Estimates for ideal, clean interfaces

{"compound": "orthorhombic Sr3P4 (110)/orthorhombic SiSe2 (010) interface", "method": "ML-predicted r2SCAN+rVV10", "work of separation per unit area [J m⁻²]": 0.41}
{"compound": "cubic CdS (111)A/trigonal MgI2 (0001) interface", "method": "ML-predicted r2SCAN+rVV10", "work of separation per unit area [J m⁻²]": 0.27}
{"compound": "face-centered cubic Au (100)/rhombohedral KLaO2 (10-14) interface", "method": "ML-predicted r2SCAN+rVV10", "remark": "this method failed a lab check: work of separation", "work of separation per unit area [J m⁻²]": 0.82}
{"compound": "P4/nmm CuMnAs(100) on Cmcm BaPdS2(110)", "method": "ML-predicted r2SCAN+rVV10", "remark": "this method failed a lab check: work of separation", "work of separation per unit area [J m⁻²]": 1.26}
{"compound": "monoclinic TaAs2 (20-1)/rhombohedral YOF (0001) interface", "method": "ML-predicted r2SCAN+rVV10", "remark": "this method failed a lab check: work of separation", "work of separation per unit area [J m⁻²]": 0.33}
{"compound": "tetragonal WSi2 (110)/hexagonal MoSe2 (0001) interface", "method": "ML-predicted r2SCAN+rVV10", "remark": "this method failed a lab check: work of separation", "work of separation per unit area [J m⁻²]": 0.7}
{"compound": "cubic BaF2 (110)/tetragonal ZnSnAs2 (110) interface", "method": "ML-predicted r2SCAN+rVV10", "work of separation per unit area [J m⁻²]": 0.62}
{"compound": "rhombohedral InF3 (01-12)/orthorhombic CsS (011) interface", "method": "ML-predicted r2SCAN+rVV10", "work of separation per unit area [J m⁻²]": 0.53}
{"compound": "cubic ZrRu (111)/tetragonal Pt2Si (112) interface", "method": "ML-predicted r2SCAN+rVV10", "work of separation per unit area [J m⁻²]": 4.07}
{"compound": "MgCu2-type ScNi2 (111)/orthorhombic CrB (111) interface", "method": "ML-predicted r2SCAN+rVV10", "work of separation per unit area [J m⁻²]": 4.48}
{"compound": "Pm-3m VIr3(110) on R-3m CaCN2(01-12)", "method": "ML-predicted r2SCAN+rVV10", "remark": "this method failed a lab check: work of separation", "work of separation per unit area [J m⁻²]": 1.71}
{"compound": "cubic LaRh2 (111)/monoclinic MoO2 (100) interface", "method": "ML-predicted r2SCAN+rVV10", "work of separation per unit area [J m⁻²]": 2.06}
{"compound": "P42/mmc PtS(101) on Pnma Sr3GeO(010)", "method": "ML-predicted r2SCAN+rVV10", "work of separation per unit area [J m⁻²]": 1.87}
{"compound": "α-Ga (111)/orthorhombic Cr3C2 (001) interface", "method": "ML-predicted r2SCAN+rVV10", "work of separation per unit area [J m⁻²]": 3.18}
{"compound": "α-CaF2 (111)/M-GdNbO4 (22-1) interface", "method": "ML-predicted r2SCAN+rVV10", "work of separation per unit area [J m⁻²]": 1.23}
{"compound": "cubic LiZn (111)/cubic FeRh (110) interface", "method": "ML-predicted r2SCAN+rVV10", "work of separation per unit area [J m⁻²]": 2.25}
{"compound": "CsCl-type YAg (100)/hexagonal Nb5N6 (10-10) interface", "method": "ML-predicted r2SCAN+rVV10", "work of separation per unit area [J m⁻²]": 4.66}
{"compound": "CrB-type TaB (001)/orthorhombic Mg2SiO4 (100) interface", "method": "ML-predicted r2SCAN+rVV10", "remark": "this method failed a lab check: work of separation", "work of separation per unit area [J m⁻²]": 1.71}
{"compound": "tetragonal CuAl2 (211)/D019 Ti3Al (0001) interface", "method": "ML-predicted r2SCAN+rVV10", "work of separation per unit area [J m⁻²]": 3.61}
{"compound": "cubic TiRu (110)/rhombohedral B6P (10-11) interface", "method": "ML-predicted r2SCAN+rVV10", "remark": "this method failed a lab check: work of separation", "work of separation per unit area [J m⁻²]": 5.14}
{"compound": "cubic Th3P4 (110)/orthorhombic ThSe2 (101) interface", "method": "ML-predicted r2SCAN+rVV10", "work of separation per unit area [J m⁻²]": 1.27}
{"compound": "matlockite-type BaHCl (001)/cubic MnO (100) interface", "method": "ML-predicted r2SCAN+rVV10", "work of separation per unit area [J m⁻²]": 0.48}
{"compound": "Rh (001)/YAlO3 (001) (orthorhombic perovskite structure)", "method": "ML-predicted r2SCAN+rVV10", "remark": "this method failed a lab check: a work of adhesion's change between two substrates", "interface separation energy [J m⁻²]": 1.81}
{"compound": "tetragonal TiAl3 (112)/A15 Nb3Te (100) interface", "method": "ML-predicted r2SCAN+rVV10", "work of separation per unit area [J m⁻²]": 3.47}
{"compound": "Al (111)/V-terminated V3Si (111) (A15 structure)", "method": "ML-predicted r2SCAN+rVV10", "remark": "this method has passed no lab check, and failed one on pairs that react", "interface separation energy [J m⁻²]": 3.42}
{"compound": "hexagonal Nb2GaC (0001)/rhombohedral Ga2O3 (0001) interface", "method": "ML-predicted r2SCAN+rVV10", "remark": "this method failed a lab check: work of separation", "work of separation per unit area [J m⁻²]": 2.23}
{"compound": "orthorhombic ScGe (010)/body-centered tetragonal Pa (110) interface", "method": "ML-predicted r2SCAN+rVV10", "work of separation per unit area [J m⁻²]": 2.33}
{"compound": "Pa-3 PdAs2(111) on P63mc CdSe(0001)A", "method": "ML-predicted r2SCAN+rVV10", "remark": "this method failed a lab check: work of separation", "work of separation per unit area [J m⁻²]": 1.02}
{"compound": "Pd(111) on MgSiN2(100) (β-NaFeO2 structure)", "method": "ML-predicted r2SCAN+rVV10", "remark": "this method failed its lab check", "interface separation energy [J m⁻²]": 2.3}
{"compound": "fcc Cu (111)/B3 AlSb (111)B interface", "method": "ML-predicted r2SCAN+rVV10", "remark": "this method failed a lab check: work of separation", "work of separation per unit area [J m⁻²]": 1.73}
{"compound": "Im-3m W(110) on Pm-3m TbZn(110)", "method": "ML-predicted r2SCAN+rVV10", "work of separation per unit area [J m⁻²]": 3.64}
{"compound": "body-centered cubic Li (110)/CrSi2-type NbGe2 (0001) interface", "method": "ML-predicted r2SCAN+rVV10", "work of separation per unit area [J m⁻²]": 1.95}